Approximate values: calculated results with some random noise added.

Note that the approximate r2SCAN+rVV10 with HSE06 band edges VBM of the film relative to the substrate for Ta$_{2}$O$_{5}$(100) (C2/c) covered by AlF$_{3}$(0001) (R$\bar{3}$c) is about -2.92 eV.
When the (Al$_{Y}$–Ge$_{Y}$) defect complex in cubic yttrium(III) oxide (#206) is treated with approximate DFT-HSE06, the pair binding energy (positive if bound) for neutral defects is 0.82 eV.
Based on approximate DFT-HSE06, the energy of segregation to the interface from within InP for a substitutional Fe impurity (Al or In site) at the In$_{0.5}$Al$_{0.5}$As/InP(001) interface (1.43×10¹⁴ cm⁻²) is estimated at 0.0 eV.
The approximate r2SCAN+rVV10 with HSE06 band edges data give the CBM of the top layer relative to the bottom layer for Mo0.5W0.5Se2 on MoSSe as about -0.07 eV.
For the separation work for bilayer Nb2AgS4 (remark: this method failed a lab check: work of separation), the approximate r2SCAN+rVV10 value is 0.11 J m-2.
Method: approximate HSE06+SOC; property: CBM of the second layer relative to the first layer; structure: In0.625Al0.375As0.3125P0.6875/In0.3125Ga0.6875As on GaAs(001); value: about -0.67 eV.
Approximate r2SCAN+rVV10 with HSE06 band edges predicts the VBM of the bottom layer relative to the top layer for a ZrSSe/In2Se3-up van der Waals heterostructure (remark: this method failed a lab check: barrier for holes) to be about -0.70 eV.
For the CBM of In$_{0.5}$Al$_{0.5}$As relative to InP for the junction between the In$_{0.5}$Al$_{0.5}$As layer and the underlying (001)-oriented InP, the approximate DFT-HSE06 value is 0.39 eV.
The metastable ε(-1/-2) − E$_{v}$ obtained with approximate DFT-HSE06 for the (B$_{Si}$–O$_{i}$) defect complex in beta-trisilicon tetranitride (#176) (remark: B_Si–O_i can rearrange into a lower defect) is about 3.53 eV.
Based on approximate r2SCAN+rVV10 with HSE06 band edges, the CBM of the top layer relative to the bottom layer for MoSTe on HfSeS (remark: unreliable, as it has next to no gap) is estimated at 0.96 eV.
Turning to diffusion of niobium-site indium via niobium vacancies in columbium, the approximate DFT-r2SCAN vacancy formation energy amounts to 2.51 eV.
With approximate DFT-HSE06, the migration barrier height along [0 0 1] for La migration by the vacancy mechanism in SnO2 (P42/mnm, rutile, on Sn's site, paired with a vacancy of Sn, charge -5) (remark: The guest and the vacancy have formal charges of one sign, so they may repel, and be kept together only by the definition) is about 3.32 eV.
